Estimated by a model fitted to DFT

Calculations on Mn on Hf's site next to Nb on Hf's site in monoclinic HfO2 (space group P21/c) with ML-estimated HSE06 yield a binding energy of the complex for (Mn_Hf-Nb_Hf)[2+] from Mn_Hf[1+] + Nb_Hf[1+] (positive = bound) of -0.08 eV.